Estimated by a model fitted to DFT

GaAs, mobile interstitial Fe carrying total charge +3, zinc-blende by ML-r2SCAN -> energy barrier for diffusion (excluding formation) 0.86 eV
Si (Fd-3m), In migration by the interstitial mechanism, diamond-cubic, charge +3 by ML-estimated r2SCAN -> rate-limiting migration barrier 1.26 eV
ZrO2 (P42/nmc), Pd interstitial carrying total charge +2, tetragonal by ML-predicted r2SCAN -> rate-limiting migration barrier 2.28 eV
zinc-blende ZnTe, Pd_i in charge state 0 by surrogate r2SCAN -> migration barrier 0.43 eV
Si2N2O (Cmc21), As migration by the interstitial mechanism, orthorhombic, charge +3 by ML-predicted HSE06 -> migration barrier 1 eV
Ir, Br_Ir–V_Ir complex, fcc by ML-r2SCAN -> activation energy for migration 2.02 eV
CdTe (F-43m), Mn migration by the interstitial mechanism, zinc-blende, charge +1 by ML-r2SCAN -> long-range migration barrier 0.45 eV
SrTiO3 (I4/mcm), interstitial fluorine diffusion, tetragonal, charge -1 by surrogate HSE06 -> migration barrier 1.04 eV
SiC (F-43m), Si-site N with an adjacent Si vacancy with charge -1, 3C by ML-HSE06 -> hopping barrier for long-range diffusion 5.35 eV
AlAs, -2 state of the Si_Al-V_Al pair, zinc-blende by ML-estimated r2SCAN -> migration barrier 2.4 eV
BeO (P63mc), S migration by the interstitial mechanism, wurtzite, charge -2 by ML-HSE06 -> migration barrier 2.32 eV
Cu2O, interstitial P atom with charge +5, cuprite by surrogate r2SCAN -> energy barrier for diffusion (excluding formation) 1.67 eV